ML estimates for known or invented materials (not first-principles results):

Q: What does ML-DFT-r2SCAN give for monoclinic AgHf2(NH)(NH2) [No. 6]?
A: The average electron effective mass is 0.72 m0.

Task: estimate the ML-r2SCANh result for tetragonal Na3TaS4 (sodium tetrathiotantalate) [No. 114].
Answer: ΔHf -1.34 eV per atom

Task: estimate the ML-r2SCAN+rVV10 result for monolayer HfSe2 on Re(10-10).
Answer: unrelaxed W_sep 1.58 J/m²

Q: What does ML-r2SCAN+rVV10 give for amorphous Ge–As–Se (14 at.% Ge, 9 at.% As and 77 at.% Se) (remark: a learned potential made the glass)?
A: The E is 12.9 GPa.

Q: What does ML-HSE06 on a learned potential's paths give for Cs vacancy (V_Cs) diffusion in tetragonal Cs2Bi2(SeO3)3F2 [No. 139] (ion charge: 1, path: the easiest)?
A: The diffusion energy barrier is 0.90 eV.

Q: What does ML-r2SCAN+rVV10 give for RbYSb2Se5S2 [C2]?
A: The effective mass (holes) is 1.04 m0.

Task: estimate the ML-DFT-r2SCAN result for tetragonal ScPtHf2 [No. 119].
Answer: predicted E_gap 0.00 eV

Task: estimate the ML-DFT-r2SCAN result for monoclinic TiO(CO3) [No. 14].
Answer: electronic contribution to the dielectric constant 4.23

Task: estimate the ML-DFT-r2SCAN result for MoNi3 on c-BN(110).
Answer: energy per unit interface area 3.96 J/m²

Q: What does ML-HSE06+SOC give for the junction between In0.5625Ga0.4375As0.5Sb0.5 and GaSb, (001) orientation, at the in-plane lattice constant of GaSb (remark: this method failed a lab check)?
A: The conduction band discontinuity ΔEc (positive if higher in GaSb) is 0.53 eV.

Q: What does ML-r2SCAN+rVV10 give for SrFeOS [P21/m] (remark: without LO-TO splitting)?
A: The highest phonon wavenumber at q = 0 (without LO–TO splitting) is 612 cm-1.

Q: What does ML-r2SCAN+rVV10 give for amorphous Zn14Te86 (remark: a learned potential made the glass)?
A: The mass density is 5.65 g/cc.

Task: estimate the ML-DFT-HSE06 result for an Al dopant on a Mg site (Al_Mg) in tetragonal AgMg2InS4 [No. 121] (remark: further charges may be stable).
Answer: E(+/0) - E_VBM 2.78 eV

Task: estimate the ML-DFT-r2SCAN result for LiCd2InSe4 [Pmn21].
Answer: shear modulus G 14.5 GPa

Q: What does ML-DFT-r2SCAN give for monoclinic Ni9O2(SeO3)4I6 [No. 12]?
A: The effective mass (holes) is 1.94 m0.

Q: What does ML-r2SCAN and r2SCAN+rVV10 give for monoclinic Ca6TeSe3S2 [No. 12]?
A: The static dielectric constant is 11.3.

Task: estimate the ML-r2SCAN+rVV10 result for amorphous InZnAlGaOx (In:Zn:Al:Ga = 51:22:21:6) (remark: a learned potential made the glass).
Answer: mass density 5.82 g/cc

Q: What does ML-DFT-r2SCAN give for monoclinic Li2Te2O5 (lithium ditellurite) [No. 4]?
A: The effective mass (holes) is 3.5 m0.

Task: estimate the ML-DFT-r2SCAN result for monoclinic Co2Ga2SiO6 [No. 9] (remark: without LO-TO splitting).
Answer: highest phonon wavenumber at q = 0 (without LO–TO splitting) 940 cm-1

Task: estimate the ML-r2SCAN+rVV10 result for monoclinic Be2CaAl2P4 [No. 12] (absolute temperature 300 K).
Answer: lattice contribution to thermal conductivity in the isotopically pure limit 10.0 W m-1 K-1

Task: estimate the ML-r2SCAN+rVV10 result for Ca3YAs3 [P213].
Answer: effective mass (holes) 0.39 m0

Q: What does ML-PBEsol+SOC give for cubic ZrSe [No. 225]?
A: The bulk resistivity at room temperature is 47 micro-ohm cm.

Q: What does ML-r2SCAN and r2SCAN+rVV10 give for tetragonal NaAlSnSe4 [No. 82]?
A: The electronic contribution to the dielectric constant is 5.23.

Task: estimate the ML model of the study of adsorption in HSE06+D4 (starting from r2SCAN's structures) result for the (010) surface plane of orthorhombic FeVSi2O6 [No. 61].
Answer: E_ads of H2O (HSE06+D4) -1.14 eV

Task: estimate the ML-HSE06+SOC result for the junction between In0.1875Al0.25Ga0.5625N and In0.0625Al0.375Ga0.5625N, (0001) orientation, at the in-plane lattice constant of In0.0625Al0.9375N (remark: this method failed a lab check).
Answer: conduction band discontinuity ΔEc (positive if higher in In0.0625Al0.375Ga0.5625N) 0.50 eV

Task: estimate the ML-r2SCAN+rVV10 result for amorphous Ge–Sb–Te–Se (27 at.% Ge, 7 at.% Sb, 15 at.% Te and 51 at.% Se) (remark: a learned potential made the glass).
Answer: mass density 4.65 g/cc

Q: What does ML-DFT-r2SCAN give for orthorhombic Sc5I2Br3NCl2 [No. 62]?
A: The shear modulus G is 15.2 GPa.

Q: What does ML-DFT-r2SCAN give for tetragonal BaIr2GaSi [No. 107]?
A: The predicted E_gap is 0.00 eV.

Task: estimate the ML-HSE06+SOC result for the junction between In0.625Ga0.375As0.5625P0.4375 and Al0.125Ga0.875As0.8125Sb0.1875, (001) orientation, at the in-plane lattice constant of GaAs (remark: this method failed a lab check).
Answer: conduction band discontinuity ΔEc (positive if higher in Al0.125Ga0.875As0.8125Sb0.1875) 0.36 eV

Task: estimate the ML-r2SCAN+rVV10 with HSE06 band edges result for monolayer SnS on IrTe2 (remark: this method failed a lab check).
Answer: Schottky barrier height for electrons 1.52 eV

Q: What does ML-DFT-r2SCAN give for La3Al3IrSiAg [P-6]?
A: The K0 is 79 GPa.

Q: What does ML-DFT-r2SCAN give for orthorhombic Lu3Hf2Zr6ScGa6N6 [No. 63]?
A: The shear modulus G is 97 GPa.